ML estimates for known or invented materials

ML-r2SCAN+rVV10 run on TaC(110)/Ta(110) interface (remark: this method failed a lab check) finished: work of separation = 5.34 J/m²
ML-r2SCAN+rVV10 run on layered boron nitride-type BN(0001)/Ti(0001) interface (remark: this method failed a lab check) finished: work of separation = 1.19 J/m²
ML-r2SCAN+rVV10 run on LiYF₄(112)/Mo(110) interface (remark: this method failed a lab check) finished: work of separation = 0.69 J/m²
ML-r2SCAN+rVV10 run on CoSi(001)/Au(111) interface (remark: this method failed a lab check) finished: work of separation = 2.49 J/m²
ML-r2SCAN+rVV10 run on MoB₂(011̄2)/TiN(001) interface (remark: this method failed a lab check) finished: work of separation = 2.34 J/m²
ML-r2SCAN+rVV10 run on bixbyite-type In₂O₃(110)/TiAl(101) interface (remark: this method failed a lab check) finished: work of separation = 2.84 J/m²
ML-r2SCAN+rVV10 run on zinc blende-type BN(110)/Al₃Sc(111) interface (remark: this method failed a lab check) finished: work of separation = 1.32 J/m²
ML-r2SCAN+rVV10 run on VN(110)/V(110) interface (remark: this method failed a lab check) finished: work of separation = 5.16 J/m²
ML-r2SCAN+rVV10 run on SrSnO₃(001)/Ag(001) interface (remark: this method failed a lab check) finished: work of separation = 1.08 J/m²
ML-r2SCAN+rVV10 run on Pb(111) on TiN(001) (rock salt structure) (remark: this method failed a lab check) finished: work of separation = 0.90 J/m²
ML-r2SCAN+rVV10 run on LaScO₃(100)/Bi(0001) interface (remark: this method failed a lab check) finished: work of separation = 0.40 J/m²
ML-r2SCAN+rVV10 run on Ti-terminated Ti₂AlN(0001)/Mg(0001) interface (remark: this method failed a lab check) finished: work of separation = 2.77 J/m²
ML-r2SCAN+rVV10 run on WSi₂(110)/Zn(0001) interface (remark: this method failed a lab check) finished: work of separation = 2.02 J/m²
ML-r2SCAN+rVV10 run on Na(110) on SiO2(101) (α-cristobalite structure) (remark: this method failed a lab check) finished: work of separation = 0.20 J/m²
ML-r2SCAN+rVV10 run on B-terminated HfB₂(0001)/CuZn(110) interface (remark: this method failed a lab check) finished: work of separation = 3.66 J/m²
ML-r2SCAN+rVV10 run on TiSi(210)/Cu(001) interface (remark: this method failed a lab check) finished: work of separation = 3.04 J/m²
ML-r2SCAN+rVV10 run on In(101) on Ta-ended Ta2N(0001) (ε-Fe2N structure) (remark: this method failed a lab check) finished: work of separation = 3.20 J/m²
ML-r2SCAN+rVV10 run on MoN-terminated MoN(112̄0)/Be(0001) interface (remark: this method failed a lab check) finished: work of separation = 3.25 J/m²
ML-r2SCAN+rVV10 run on 4H-type SiC(101̄0)/Tl(0001) interface (remark: this method failed a lab check) finished: work of separation = 1.61 J/m²
ML-r2SCAN+rVV10 run on Sc₂Si₂O₇(110)/Fe(110) interface (remark: this method failed a lab check) finished: work of separation = 1.24 J/m²
ML-r2SCAN+rVV10 run on Tl(0001) on TaSi2(0001) (C40 structure) (remark: this method failed a lab check) finished: work of separation = 1.49 J/m²
ML-r2SCAN+rVV10 run on SnO2-terminated BaSnO₃(001)/Pb(111) interface (remark: this method failed a lab check) finished: work of separation = 0.91 J/m²
ML-r2SCAN+rVV10 run on SnO(001)/Cr(110) interface (remark: this method failed a lab check) finished: work of separation = 1.60 J/m²
ML-r2SCAN+rVV10 run on Mg(0001) on CaTiO3(100) (orthorhombic perovskite structure) (remark: this method failed a lab check) finished: work of separation = 1.10 J/m²
ML-r2SCAN+rVV10 run on BeAl₂O₄(100)/TiN(001) interface (remark: this method failed a lab check) finished: work of separation = 1.34 J/m²
ML-r2SCAN+rVV10 run on Ir(001) on TaSi2(0001) (C40 structure) (remark: this method failed a lab check) finished: work of separation = 5.92 J/m²
ML-r2SCAN+rVV10 run on Cu(111) on TiSi2(001) (C54 structure) (remark: this method failed a lab check) finished: work of separation = 3.19 J/m²
ML-r2SCAN+rVV10 run on C54-type TiSi₂(111)/Mo(110) interface (remark: this method failed a lab check) finished: work of separation = 4.18 J/m²
ML-r2SCAN+rVV10 run on Cu(001) on Ti2N(111) (anti-rutile structure) (remark: this method failed a lab check) finished: work of separation = 2.86 J/m²
ML-r2SCAN+rVV10 run on LiGaO₂(100)/Cd(0001) interface (remark: this method failed a lab check) finished: work of separation = 1.18 J/m²
ML-r2SCAN+rVV10 run on BeAl₂O₄(101)/Cu₃Au(111) interface (remark: this method failed a lab check) finished: work of separation = 1.07 J/m²
ML-r2SCAN+rVV10 run on MoSi₂(001)/Ca(001) interface (remark: this method failed a lab check) finished: work of separation = 2.26 J/m²